Estimated by a model fitted to DFT

Q: What does ML-estimated HSE06 give for Mg on the C sublattice directly beside P occupying one Si site in 3C-SiC (space group F-43m) (remark: shallow levels aren't counted)?
A: The thermodynamic 0/-1 level above the valence band is 1.31 eV.

Q: What does ML-estimated HSE06 give for B occupying one Al site with one Fe atom in place of a host Al atom as its nearest neighbour in alpha-Al2O3 (remark: shallow levels aren't counted)?
A: The -3/-4 level relative to the VBM is 7.99 eV.

Task: estimate the ML-HSE06 result for the Hf monovacancy with the P_O substitutional defect as its nearest neighbour in monoclinic HfO2 (space group P21/c) (remark: shallow levels aren't counted).
Answer: ε(-1/-3) referenced to the valence band edge 3.55 eV

Task: estimate the ML-HSE06 result for a complex of lithium at a silicon site and a Li_i interstitial in α-quartz SiO2 (remark: shallow levels aren't counted).
Answer: -1/-2 ionization level above the VBM 3.83 eV

Q: What does estimated HSE06 give for the nearest-neighbour pair of Ga on the Hf sublattice and As occupying one Zr site in HfZrO4 (space group Pc) (an ordered alloy) (remark: shallow levels aren't counted)?
A: The location of ε(0/-2) above the valence band edge is 3.6 eV.

Task: estimate the estimated HSE06 result for H on C's site next to a vacancy of C in diamond (remark: shallow levels aren't counted).
Answer: ε(-3/-4) − E_V 4.99 eV

Task: estimate the surrogate HSE06 result for Be on the Al sublattice in the first coordination shell of a single K interstitial in wurtzite AlN (remark: shallow levels aren't counted).
Answer: +1/0 level relative to the VBM 0.46 eV

Task: estimate the ML-HSE06 result for the 1NN complex of a single Cl atom replacing O with Te occupying one O site in monoclinic ZrO2 (space group P21/c) (remark: shallow levels aren't counted).
Answer: +3/+1 charge-state transition energy above the VBM 1.83 eV

Q: What does estimated HSE06 give for the B_Ga-Cu_i complex in wurtzite GaN (remark: shallow levels aren't counted)?
A: The transition level for +2/+1 relative to the VBM is 0.81 eV.

Task: estimate the ML-predicted HSE06 result for a complex of Fe substituting for In and a F atom at an interstitial site in bixbyite In2O3 (remark: shallow levels aren't counted).
Answer: ε(0/-1) referenced to the valence band edge 1.26 eV

Task: estimate the ML-predicted HSE06 result for niobium replacing a molybdenum atom beside gallium replacing a molybdenum atom in bulk 2H-MoS2 (remark: shallow levels aren't counted).
Answer: (0/-1) level measured from the valence band maximum 0.11 eV

Task: estimate the estimated HSE06 result for a complex of the Sn-on-La substitution and Sr on the La sublattice at nearest-neighbour separation in hexagonal La2O3 (space group P-3m1) (remark: shallow levels aren't counted).
Answer: ε(0/-2) − E_V 3.72 eV